Estimates, from a fitted model

# ML-estimated dielectric constant; ML-estimated volume modulus [gigapascals]
Na₂NiSeO₆, 7.9, 56
CsAl(SO₄)₂, 5.7, 30.7
Ba₂ZrIrO₆, 22.9, 173
Ba₂HoNbLa₀.₀₁₇₅Gd₀.₀₀₀₅O₆.₀₃₆, 39.9, 147
Ca5Nb2Ta2O15, 34.0, 136
La₀.₈₅VBi₀.₁₅Se₄, 17.7, 48.0
Li₄ZnSb₂, 14.6, 29.9
GdNO₄ (No. 62), 9.0, 80
Sr₃Cd₂Hg₂O₇, 10.8, 82
Zn2LaTaO6, 27.8, 146
Sr3Nb2O8, 14.2, 84
NdZrTaO₆, 31.9, 153
SbC₄NO₅, 5.4, 15.2
Sm₃Ta₂Nb₃Sb₂O₂₀, 29.9, 138
Na₀.₁Ag₁.₉MoO₄, 9.5, 69
SrSiSnO₅, 14.5, 110
KTa₀.₅₄Nb₀.₄₆O₃, 568, 169
PbSn₀.₁₅Ti₀.₈₅O₃, 156, 79
Sr₃Nb₂CoO₉, 31.9, 151
TaTiFeO6, 37.9, 190
IF₃, 5.3, 13.5
Mg₂BiAsO₆, 12.0, 84
Ti₂Sr₂MgO₇, 54, 153
Na2MnO3, 10.2, 88